Y₃RuSb₆ (space group Pbcm) | ML-r²SCAN+rVV10 | Im ε_inter at ħω = 5 eV 9.6